Machine-learning estimates, not calculations

compound; functional; work of separation [J/m²]
trigonal AgScSe₂ (10-12)/rhombohedral yttrium oxyfluoride (0001) interface; estimated r²SCAN+rVV10; 0.52